Read every value below as a machine-learned estimate of what the stated method would give, not as a calculation or measurement. Some random noise has been added.

Based on ML-estimated HSE06, the pairing energy (energy released on pairing) for neutral pair from neutral constituents for the Se(O)–Si(O) complex in rutile (TiO2) is estimated at -0.09 eV.
Here the binding energy (drop in energy from two distant neutral defects to one neutral pair) for the first-neighbour pair formed by Pt occupying one Mo site and an extra Ag atom on the monolayer in MoSe2 monolayer is given by ML-estimated HSE06 as 1.69 eV.
We consider Sb on O's site next to interstitial F in Si2N2O (Cmc21), for which the ML-estimated HSE06 pairing energy (neutral defects, positive = bound) is 1.5 eV.
The table lists the ML-estimated HSE06 E_bind (positive = bound) for neutral pair from neutral constituents for the boron–carbon complex (BN–CO) in Si₂N₂O (Cmc2₁) as 2.85 eV.
The ML-estimated HSE06 functional places the defect-pair binding energy for a single Ta atom replacing Mo and one Zn atom adsorbed on the sheet side by side in MoS2 monolayer (remark: all defects neutral) at about 2.17 eV.
ML-estimated HSE06 predicts the association energy (neutral defects, energy cost of separating the pair) for a nearest-neighbor Nb(Si)–P(Si) pair in 3C-silicon carbide (F-43m, cubic) to be 0.81 eV.
If ML-estimated HSE06 is used for the W_{i}–P_{O} center in beta-Ga2O3, the resulting complex binding energy (neutral pair from neutral constituents, energy released on pairing) is 2.48 eV.
